A fitted model's guesses for possibly hypothetical materials.

Task: estimate the ML-r²SCAN+U result for As1 Cu1 O6 Se1 (P-31c).
Answer: E_f -0.9 eV/atom

Q: What does ML-r²SCAN+rVV10 with HSE06 band edges give for Zn on S's site in Mg3ZnS4 (P-43m) (remark: further charges may be stable)?
A: The acceptor ionization energy (0/-1) is 3.8 eV.

Q: What does ML-r2SCAN meta-GGA give for Be3P2 (R3) (temperature: 300)?
A: The Tr(κL)/3 of the isotopically pure material at room temperature (BTE, r2SCAN functional) is 18 W m⁻¹ K⁻¹.

Q: What does ML-r²SCAN+rVV10 give for Ag1 In1 Te4 Zr1 (Pnma) (calculated at 300 K)?
A: The lattice thermal conductivity κl in the absence of isotopic disorder is 0.9 W m⁻¹ K⁻¹.

Task: estimate the ML-r²SCAN with HSE06 band edges result for YB12 on GaN(10-10) (remark: this method failed a lab check).
Answer: n-type Schottky barrier 0.7 eV

Task: estimate the ML-r2SCAN meta-GGA result for a solid solution of lithium in aluminum at a temperature of 450 K.
Answer: GB segregation free energy -0.2 eV

Task: estimate the ML-r²SCAN+rVV10 result for tetragonal CdZnTe2(001) [zincblende (100)] grown on trigonal MgBe2N2(0001), lattice match 2 (remark: this method failed a lab check).
Answer: separation work 0.4 J/m²

Q: What does ML-r²SCAN+U give for the (31-2) surface plane of Ca4 Mn1 O5 (C2/m) (from the bulk band edges)?
A: The ionization energy is 3.5 eV.

Task: estimate the ML-r²SCAN+rVV10 result for amorphous Ge32Sb24Te44 (remark: a learned potential made the glass).
Answer: Young's modulus 28 GPa

Q: What does ML-r²SCAN with HSE06 band edges give for the Vac_Ga defect in Ba3 Ga2 O6 (I4/mmm) (remark: further charges may be stable)?
A: The donor level (+1/0) above Ev is 0.7 eV.

Task: estimate the ML-r2SCAN meta-GGA result for pyrochlore In2Pt2O7 (calculated at 300 K).
Answer: lattice thermal conductivity κl in the absence of isotopic disorder 13 W m⁻¹ K⁻¹

Task: estimate the ML-r²SCAN+rVV10 result for Cl12 Cs3 Rb5 Th1 (I-4m2).
Answer: hole effective mass 10 m_0

Q: What does ML-r2SCAN meta-GGA give for the (111) surface plane of Mn3 O11 Sn2 Zr1 (Pn-3)?
A: The ionization energy is 6.5 eV.

Task: estimate the ML-r2SCAN meta-GGA result for the (10-14) surface of NaAmSe2 (R-3m).
Answer: surface energy 0.4 J/m²

Task: estimate the ML-r²SCAN with HSE06 band edges result for the Br_O defect in barium carbonate (Pnma) (growth conditions most conducive to defect formation) (remark: further charges may be stable).
Answer: E_form (EF at midgap) 3.0 eV

Q: What does ML-r2SCAN meta-GGA give for Ga3 Ir1 Sr4 (Pmm2)?
A: The plasma energy is 2.8 eV.

Q: What does ML-r2SCAN meta-GGA give for the Ti3Ta/a-Al2O3 interface, with 4.5 interfacial O atoms per nm² (remark: a learned potential made the glass; this method failed a lab check)?
A: The effective work function is 3.8 eV.

Task: estimate the ML-r²SCAN+rVV10 with HSE06 band edges result for tetragonal AgGaSe2(110) with a cubic Laves phase PrPt2(100) overlayer (remark: this method failed a lab check; 4f levels left out).
Answer: n-type Schottky barrier 0.2 eV

Task: estimate the ML-r2SCAN meta-GGA result for amorphous Si68Y27Ti5 oxynitride with 12% N (remark: a learned potential made the glass).
Answer: formation energy -2.9 eV/atom

Task: estimate the ML-r2SCAN meta-GGA result for Hf7Al2Ga16Te2Ir2 (Cmmm).
Answer: plasma energy 3.2 eV

Task: estimate the ML-r²SCAN+rVV10 with HSE06 band edges result for the N_O defect in lead(II) oxide (P4/nmm) (growth conditions most conducive to defect formation) (remark: further charges may be stable).
Answer: E_form (EF at midgap) 2.6 eV

Q: What does ML-r²SCAN+rVV10 with HSE06 band edges give for Pmmn RuB2(110) on F-43m CdTe(110) (remark: this method failed a lab check)?
A: The n-type Schottky barrier is 0.0 eV.

Q: What does ML-r²SCAN+rVV10 with HSE06 band edges give for orthorhombic CaSc2O4(001) with a rock-salt TbAs(100) overlayer (remark: this method failed a lab check; 4f levels left out)?
A: The n-type Schottky barrier is 1.7 eV.

Task: estimate the ML-r²SCAN+rVV10 result for amorphous Ta0.88Al0.1Zr0.02O2.39 (remark: a learned potential made the glass).
Answer: mass density 7.1 g cm⁻³

Q: What does ML-r²SCAN+rVV10 with HSE06 band edges give for the Cu(001)/ZrO2(001) (tetragonal zirconia structure) interface?
A: The n-type Schottky barrier is 1.1 eV.

Q: What does ML-r2SCAN meta-GGA give for amorphous Fe88Al8Si4 (remark: a learned potential made the glass)?
A: The mass density is 7.1 g cm⁻³.

Q: What does ML-r²SCAN+rVV10 give for amorphous Al54B46 oxide (remark: a learned potential made the glass)?
A: The mass density is 2.6 g cm⁻³.

Q: What does ML-r²SCAN, quasi-harmonic to first order give for Ir2 Ni3 Rh2 (P3m1)?
A: The αV/3 at room temperature (r2SCAN) is 9 ppm/°C.

Q: What does ML-r²SCAN+rVV10 with HSE06 band edges give for rhombohedral NiBr2(0001) with a hexagonal Sr(0001) overlayer (remark: this method failed a lab check)?
A: The n-type Schottky barrier is 1.1 eV.

Task: estimate the ML model of a dielectric-dependent hybrid with spin–orbit coupling result for the junction between NaNbO3 and Ba0.5Sr0.5Hf0.25Ti0.75O3, (001) orientation, at the in-plane lattice constant of SrTiO3 (remark: this method failed a lab check).
Answer: valence band step from the second layer to the first layer -0.2 eV

Task: estimate the ML-r²SCAN+rVV10 result for PbSi2O6 (C2/c).
Answer: electron band mass 0.6 m_0

Task: estimate the ML-r²SCAN+rVV10 result for amorphous Ge27S25Se27Si21 (remark: a learned potential made the glass).
Answer: formation energy -0.3 eV/atom